ML estimates for real and hypothetical materials (not simulated directly).

Q: What does ML-r2SCAN+rVV10 give for CuZn(110) on tantalum carbide (110) (remark: this method failed a lab check)?
A: The contact angle θ is 3 deg.

Task: estimate the ML-r2SCAN+rVV10 result for cadmium(0001) on tantalum disilicide (112̄1) (remark: this method failed a lab check).
Answer: contact angle θ 1 deg

Task: estimate the ML-r2SCAN+rVV10 result for Pd(111) on LiF(001) (rock salt structure) (remark: this method failed a lab check).
Answer: contact angle θ 138 deg

Task: estimate the ML-r2SCAN+rVV10 result for CoAl(110) on RuB2(110) (ruthenium diboride structure) (remark: this method failed a lab check).
Answer: contact angle θ 60 deg

Task: estimate the ML-r2SCAN+rVV10 result for iridium(111) on TiO2-terminated strontium titanate (001) (remark: this method failed a lab check).
Answer: contact angle θ 119 deg

Q: What does ML-r2SCAN+rVV10 give for ruthenium(0001) on yttrium diboride (101̄1) (remark: this method failed a lab check)?
A: The contact angle θ is 81 deg.

Task: estimate the ML-r2SCAN+rVV10 result for Sr(001) on TiSi2(010) (C54 structure) (remark: this method failed a lab check).
Answer: contact angle θ 0 deg

Q: What does ML-r2SCAN+rVV10 give for CuPd(110) on lithium fluoride (001) (remark: this method failed a lab check)?
A: The contact angle θ is 139 deg.

Task: estimate the ML-r2SCAN+rVV10 result for potassium(110) on calcium molybdate (112) (remark: this method failed a lab check).
Answer: contact angle θ 2 deg

Task: estimate the ML-r2SCAN+rVV10 result for indium(101) on Ca-terminated calcium titanate (010) (remark: this method failed a lab check).
Answer: contact angle θ 69 deg

Q: What does ML-r2SCAN+rVV10 give for TiN(001) on Ta2Si(112) (CuAl2 structure) (remark: this method failed a lab check)?
A: The contact angle θ is 68 deg.

Q: What does ML-r2SCAN+rVV10 give for CuZn(110) on ZrO2(210) (polar orthorhombic hafnia structure) (remark: this method failed a lab check)?
A: The contact angle θ is 112 deg.

Task: estimate the ML-r2SCAN+rVV10 result for CuPd(110) on SrO-ended SrTiO3(001) (cubic perovskite structure) (remark: this method failed a lab check).
Answer: contact angle θ 118 deg

Task: estimate the ML-r2SCAN+rVV10 result for Sr(001) on YAlO3(010) (orthorhombic perovskite structure) (remark: this method failed a lab check).
Answer: contact angle θ 0 deg

Q: What does ML-r2SCAN+rVV10 give for nickel(111) on TiO2-terminated barium titanate (001) (remark: this method failed a lab check)?
A: The contact angle θ is 107 deg.

Task: estimate the ML-r2SCAN+rVV10 result for vanadium(110) on Pd-terminated PdCoO₂(0001) (remark: this method failed a lab check).
Answer: contact angle θ 12 deg

Task: estimate the ML-r2SCAN+rVV10 result for gold(111) on sodium chloride (110) (remark: this method failed a lab check).
Answer: contact angle θ 127 deg

Q: What does ML-r2SCAN+rVV10 give for molybdenum(110) on B-terminated aluminum diboride (0001) (remark: this method failed a lab check)?
A: The contact angle θ is 60 deg.

Q: What does ML-r2SCAN+rVV10 give for zinc(0001) on dititanium nitride (110) (remark: this method failed a lab check)?
A: The contact angle θ is 0 deg.

Task: estimate the ML-r2SCAN+rVV10 result for aluminum(111) on strontium molybdate (112) (remark: this method failed a lab check).
Answer: contact angle θ 107 deg

Task: estimate the ML-r2SCAN+rVV10 result for zinc(0001) on TiAl-terminated Ti₃AlC(001) (remark: this method failed a lab check).
Answer: contact angle θ 0 deg

Q: What does ML-r2SCAN+rVV10 give for antimony(0001) on O-terminated PtCoO₂(0001) (remark: this method failed a lab check)?
A: The contact angle θ is 0 deg.

Task: estimate the ML-r2SCAN+rVV10 result for bismuth(0001) on magnesium carbonate (101̄4) (remark: this method failed a lab check).
Answer: contact angle θ 102 deg

Q: What does ML-r2SCAN+rVV10 give for copper(001) on lanthanum oxychloride (001) (remark: this method failed a lab check)?
A: The contact angle θ is 140 deg.